Calculated results with some random noise added

We ran approximate HSE06 on a complex of a S_O substitution and a N_i interstitial in monoclinic HfO2 (P21/c) (remark: S_O–N_i(-1) can rearrange into a lower defect; S_O–N_i can rearrange into a lower defect; N_i can rearrange into a lower defect; a level of S_O–N_i may be missing) and found that its fixed-charge binding energy for S_O(0) + N_i(-1) → S_O–N_i(-1) is 0.55 eV.